formula & space group & system & functional & remark & result \\
\hline
non-crystalline Hf$_{0.86}$Al$_{0.14}$O$_{0.96}$N$_{0.64}$ & - & - & ML-r²SCAN with HSE06's shift & a learned potential made the glass; this method failed a lab check & predicted optical gap E$_{opt}$ from Tauc extrapolation 3.50 eV \\
ML h-BN/Ca$_{2}$N & - & - & ML-r²SCAN+rVV10 & - & rigid work of separation 0.42 J m⁻² \\
CaAg$_{3}$ & Pm$\bar{3}$n, cubic & - & ML-r²SCAN & - & plasma frequency ω$_{p}$ 4.78 eV \\
GeS$_{2}$ & I4$_{1}$/acd, tetragonal & antimony at the germanium position & ML-r²SCAN+rVV10 with HSE06 band edges & further charges may be stable & (0/+) charge transition level above the VBM 1.74 eV \\
Y$_{4}$SbTe$_{2}$Se (001) & P2/m, monoclinic & - & ML-r²SCAN+rVV10 & - & γ$_{surf}$ 1.03 J m⁻² \\
ordered Li$_{2}$Se$_{0.8}$S$_{0.2}$ & R$\bar{3}$m, rhombohedral & - & ML-r²SCAN & - & bulk modulus B$_{0}$ 36.6 GPa \\
cubic BaTe (100)/tetragonal MgF$_{2}$ (101) stack & - & - & ML-r²SCAN+rVV10 & this method failed a lab check & ideal work of separation 0.51 J m⁻² \\
V$_{3}$Al (111) & Pm$\bar{3}$m, cubic & - & ML-r²SCAN & - & γ$_{surf}$ 2.34 J m⁻² \\